Surrogate-model predictions

Task: estimate the ML-HSE06 result for a nearest-neighbor Si$_{\mathrm{Hf}}$–P$_{\mathrm{O}}$ pair in monoclinic HfO$_2$ (remark: shallow levels aren't counted).
Answer: (3+/-) transition level above the valence band 2.75 eV